KNa4ScO6 (P-1); ML-r2SCANh (remark: without LO-TO splitting); top zone-centre optical mode 856 1/cm
KCl7 (No. 2); ML-r2SCAN+rVV10 (remark: without LO-TO splitting); top zone-centre optical mode 395 1/cm
MgCrO4 (Cmcm); ML-DFT-r2SCAN (remark: without LO-TO splitting); top zone-centre optical mode 1018 1/cm
CsRbHBr3 (Cmcm); ML-r2SCAN+rVV10 (remark: without LO-TO splitting); top zone-centre optical mode 1090 1/cm
CaCoCO4 (No. 62); ML-r2SCAN+U (remark: without LO-TO splitting); top zone-centre optical mode 1407 1/cm
Bi6SO12 (No. 4); ML-r2SCANh (remark: without LO-TO splitting); top zone-centre optical mode 998 1/cm
BiYS3 (No. 161); ML-DFT-r2SCAN (remark: without LO-TO splitting); top zone-centre optical mode 311 1/cm
K16Cu16Br5Cl35O4 (No. 13); ML-PBEsol+U (remark: without LO-TO splitting); top zone-centre optical mode 661 1/cm
YAl3N4 (Cm); ML-DFT-r2SCAN (remark: without LO-TO splitting); top zone-centre optical mode 753 1/cm
IrPtTe (No. 14); ML-HSEsol (remark: without LO-TO splitting); top zone-centre optical mode 215 1/cm
C2H6AuO2PS2 (P-1); ML-r2SCAN+rVV10 (remark: without LO-TO splitting); top zone-centre optical mode 3401 1/cm
SrZnNiO3 (No. 12); ML-r2SCAN+U (remark: without LO-TO splitting); top zone-centre optical mode 634 1/cm
KInS2 (No. 166); ML-DFT-PBEsol (remark: without LO-TO splitting); top zone-centre optical mode 281 1/cm
Ag2ScRuO5 (No. 8); ML-DFT-r2SCAN (remark: without LO-TO splitting); top zone-centre optical mode 696 1/cm
BiMgRuO6 (No. 144); ML-DFT-r2SCAN (remark: without LO-TO splitting); top zone-centre optical mode 698 1/cm
V2Se9 (C2/c); ML-r2SCAN+rVV10 (remark: without LO-TO splitting); top zone-centre optical mode 358 1/cm
MgZr2O5 (No. 15); ML-r2SCAN0 (remark: without LO-TO splitting); top zone-centre optical mode 784 1/cm
Sr2MgFe(CO3)4 (P-1); ML-r2SCAN+U (remark: without LO-TO splitting); top zone-centre optical mode 1498 1/cm
Cs3NbS4 (No. 217); ML-HSEsol (remark: without LO-TO splitting); top zone-centre optical mode 445 1/cm
Ho4Sc6Ni5As5 (No. 107); ML-DFT-r2SCAN (remark: without LO-TO splitting); top zone-centre optical mode 286 1/cm
Sc2Hf3CO2 (No. 194); ML-DFT-r2SCAN (remark: without LO-TO splitting); top zone-centre optical mode 591 1/cm
lanthanum hafnate (La2Hf2O7) (No. 227); ML-r2SCANh (remark: without LO-TO splitting); top zone-centre optical mode 759 1/cm
Ba2Ni2Sb2O (No. 194); ML-r2SCAN+rVV10 (remark: without LO-TO splitting); top zone-centre optical mode 507 1/cm
MnTl3Fe2Cl12 (No. 225); ML-r2SCAN+rVV10 (remark: without LO-TO splitting); top zone-centre optical mode 333 1/cm